Estimates from a network trained on simulations for known or invented materials

ML-r²SCAN+rVV10 with HSE06 band edges run on PbO(001) (litharge type) covered by W(110) finished: barrier height ΦBn = 0.6 eV
ML-r²SCAN+rVV10 run on Mo₂OsPtAs₂ [P2₁/m], (001) face finished: specific surface energy = 1.5 J m-2
ML-DFT-r2SCAN run on MgCO₃ [P321], (30-32) face, from the bulk band edges finished: IP = 7.5 eV
ML-DFT-r2SCAN run on ZrFeRu2 [I4/mmm] finished: formation energy per atom = -0.2 eV per atom
ML-DFT-r2SCAN run on Na2ScInSi4O12 [P-1] finished: predicted bandgap = 5.0 eV
ML-r²SCAN+rVV10 with HSE06 band edges run on hexagonal WS₂(0001)/orthorhombic ZnAs(010) interface finished: VBM of the film relative to the substrate = -0.5 eV
ML-DFT-HSE06 run on Tl₃Rb₂NaI₆ [C2/m] finished: predicted bandgap = 3.7 eV
ML-DFT-HSE06 run on Y₂S₃ [Immm], (103) face, from the bulk band edges finished: IP = 6.1 eV
an ML model of a dielectric-dependent hybrid + SOC run on LaInO3/CaZrO3 on SrHf0.75Ti0.25O3(001) (remark: this method failed a lab check) finished: VBM of the first layer relative to the second layer = 0.7 eV
ML-r²SCAN+rVV10 run on H₈C₇N₂ [P1] finished: effective mass of a hole (m*h) = 4 m_0
ML-r²SCAN+rVV10 run on Hf₄ON [P2/m], (001) face finished: specific surface energy = 2.2 J m-2
ML-DFT-r2SCAN run on a-SiO₂/a-HfO₂ (oxide layer: 75% Mo + 25% Sc) (remark: a learned potential made the glass; this method failed a lab check; the HfO2 is largely crystalline) finished: ΔVT = -0.20 V
ML-r²SCAN with HSE06 band edges run on MgAu/6H-SiC(0001) (remark: this method failed a lab check) finished: barrier height ΦBn = 1.2 eV
ML-DFT-r2SCAN run on AgGaTeS [Cc] (remark: without LO-TO splitting) finished: maximum zone-center phonon frequency (no LO-TO splitting) = 330 cm^-1
an ML model of a dielectric-dependent hybrid + SOC run on KTaO₃/K₀.₅Ag₀.₅NbO₃ heterojunction on a (001) SrTiO₃ substrate (remark: this method failed a lab check) finished: VBM of the first layer relative to the second layer = -0.7 eV
ML-DFT-r2SCAN run on Ag4In4Ge [I4/mmm] finished: shear modulus of elasticity = 12 GPa
ML-r²SCAN with HSE06's shift run on amorphous Zr62Al24La8Sc6 oxide (remark: a learned potential made the glass; this method failed a lab check) finished: predicted Tauc bandgap Eg = 5.3 eV
ML-DFT-r2SCAN run on ScH₂/diamond(100) finished: interface energy per unit area = 3.0 J m-2
ML-DFT-HSE06 run on MgAl₂SiAs₄ [Pmc2₁], cobalt replacing magnesium (remark: further charges may be stable) finished: (0/−1) level relative to the valence band maximum = 1.4 eV
ML-DFT-r2SCAN run on BaTi₃Al₆Pt₅ [Fmmm] finished: Drude plasma energy ħΩ_p = 2.5 eV
ML-DFT-r2SCAN run on TiPt₅Sn [I4/mmm], (116) face finished: vacuum work function = 5.0 eV
ML-r²SCAN+rVV10 run on B₁₃H₁₄ClNO₃ [C2] finished: effective mass of a hole (m*h) = 14 m_0
ML-DFT-r2SCAN run on Co₂MnAl [Fm-3m] finished: average linear thermal expansivity at T = 300 K = 11 ppm/°C
ML-DFT-r2SCAN run on LuBiO₄ [P2/c] (remark: without LO-TO splitting) finished: maximum zone-center phonon frequency (no LO-TO splitting) = 648 cm^-1